# ML estimates for real and hypothetical materials (not first-principles results)

| Formula | Space group | Case | Theory | Remark | Result |
|---|---|---|---|---|---|
| B1 LaBi (100)/orthorhombic SiS₂ (010) | - | - | ML-r2SCAN+rVV10 | this method failed a lab check | work of interfacial separation 0.3 J/m^2 |
| As₄₅Te₃₁Sb₂₄ glass | - | - | ML-r2SCAN+rVV10 | a learned potential made the glass | energy of formation 0.1 eV atom⁻¹ |
| orthorhombic Bi₂GeO₅ (100) covered by orthorhombic TiSi (110) | - | - | ML-r2SCAN+rVV10 with HSE06 band edges | this method failed a lab check | Schottky barrier to the conduction band 0.7 eV |
| Se₅₈S₂₉Si₁₃ glass | - | - | ML-r2SCAN+D3 | a learned potential made the glass | ΔE_f -0.1 eV atom⁻¹ |
| monoclinic Fr₃Nb₅Mo₂O₁₈F₄ | P2 | - | ML-r²SCAN | without LO-TO splitting | highest-frequency Γ mode without LO–TO splitting 1014 cm-1 |
| orthorhombic CH₅N₃ | P2₁2₁2₁ | - | ML-r2SCAN+rVV10 | - | hole effective mass m_h* 5 mₑ |
| CaLa4Zn4Ag12Ir2 | Imm2 | - | ML-r²SCAN | - | predicted E_gap 0.0 eV |
| hexagonal K₂Zn₂SbAs | P-6m2 | - | ML-r²SCAN | - | ε_∞ (r2SCAN) 9 |
| orthorhombic Sc₆Cu₅Au | Cmmm | (201) surface plane | ML-GGA-PBEsol | - | vacuum work function 3.5 eV |
| orthorhombic LaIn₅Cu₆ | Cmmm | - | ML-r²SCAN | - | ΔE_f -0.1 eV atom⁻¹ |
| MgO | - | Al_Mg | an ML model of the study of a defect (r2SCAN, against HSE06's band edges, with one trapped carrier's self-interaction removed) | further charges may be stable | defect formation enthalpy at mid-gap E_F under the growth conditions most favourable to the defect -0.7 eV |
| Pt3Pd5 | P4/mmm | (001) surface | ML-RPBE | - | E_ads(H) from RPBE -0.3 eV |
| In₀.₃₇₅Al₀.₀₆₂₅Ga₀.₅₆₂₅P/GaAsP (P content 62.5%) heterojunction on a (001) Al₀.₉₃₇₅Ga₀.₀₆₂₅As substrate | - | - | ML-HSE06+SOC | this method failed a lab check | VBO (In₀.₃₇₅Al₀.₀₆₂₅Ga₀.₅₆₂₅P relative to GaAs₀.₃₇₅P₀.₆₂₅) -0.3 eV |
| cubic MgCa₂O₄ | F-43m | temperature: 300 | ML-r²SCAN | - | κ_L (avg., isotopically pure, 300 K, r2SCAN-BTE) 13 W/(m K) |
| monoclinic TlGa₂₅SbAs₂₅ | C2/c | - | ML-HSE | - | predicted E_gap 0.8 eV |
| amorphous Si78W22 oxynitride with 13% N | - | - | ML-r2SCAN with HSE06's shift | a learned potential made the glass; this method failed a lab check | predicted optical band gap E_g from the Tauc plot 4.1 eV |